Surrogate-model predictions

At the ML-HSE level, the niobium–hafnium complex (NbMo–HfMo) in 2H-molybdenum disulphide [P63/mmc] shows a binding energy (positive if they attract) (Fermi level at the valence band's top) of -0.04 eV.

At the ML-predicted HSE level, Sn on C's site next to interstitial F in 4H-SiC [P63mc] (remark: shallow levels aren't counted) shows a transition level above valence band (+2/+1) of 0.35 eV.

At the estimated r²SCAN level, gallium hopping between interstitial positions in zircon-type ZrSiO4 (3+ charge state) shows a migration barrier of 0.31 eV.

According to surrogate HSE, Zr on Al's site next to interstitial Cu in α-Al2O3 [R-3c] (remark: shallow levels aren't counted) has a transition level below conduction band (+4/+3) of 7.73 eV.

According to ML-estimated HSE, the titanium–sulfur complex (TiHf–SO) in o-hafnia [Pca21] has a binding energy (positive if they attract) (S_O(+2) + Ti_Hf(0) → S_O–Ti_Hf(+2)) of 1.01 eV.

According to ML-estimated r²SCAN, hydrogen hopping between interstitial positions in zinc blende ZnTe (1- charge state) has a migration barrier of 0.85 eV.

At the estimated HSE level, the lithium–fluorine complex (Li_i–F_i) in α-gallium(III) nitride shows a binding energy (positive if they attract) (between neutral defects) of 3.43 eV.

At the surrogate HSE level, As on O's site next to Sn on Si's site in alpha-quartz SiO2 [P3221] (remark: shallow levels aren't counted) shows a transition level above valence band (+1/0) of 2.79 eV.

At the ML-HSE level, the rhenium–copper complex (ReZn–CuZn) in wurtzite zinc(II) oxide (remark: shallow levels aren't counted) shows a transition level above valence band (+1/0) of 2.33 eV.

According to surrogate HSE, indium hopping between interstitial positions in cuprite copper(I) oxide (3+ charge state) has a migration barrier of 0.61 eV.

According to estimated r²SCAN, molybdenum hopping between interstitial positions in bixbyite indium(III) oxide (3+ charge state) has a migration barrier of 1.77 eV.

According to surrogate r²SCAN, F migration by the vacancy mechanism in GaAs [F-43m] (zinc-blende, on As's site, paired with a vacancy of As, charge +3) has a migration barrier of 2.38 eV.

According to ML-estimated HSE, Zr on In's site next to interstitial H in zinc-blende InP [F-43m] (remark: shallow levels aren't counted) has a transition level above valence band (+2/0) of 0.81 eV.

At the ML-estimated HSE level, the iron–boron complex (FeBe–BBe) in wurtzite beryllia [P63mc] (remark: shallow levels aren't counted) shows a transition level above valence band (-5/-6) of 9.44 eV.

According to ML-estimated HSE, the iron–cadmium complex (Fe_i–Cd_Ge) in zinc blende Si0.5Ge0.5 [F-43m] (ordered alloy structure) has a binding energy (positive if they attract) (Fermi level at the conduction band's bottom) of 0.37 eV.

According to estimated HSE, the fluorine–titanium complex (F_i–Ti_Ga) in monoclinic gallium(III) oxide (remark: shallow levels aren't counted) has a transition level above valence band (0/-1) of 4.05 eV.